Surrogate-model predictions

Q: What does ML-estimated r2SCAN give for V_Si-mediated H_Si diffusion in 3C-SiC (F-43m, #216) (q = +1)?
A: The migration barrier is 4.43 eV.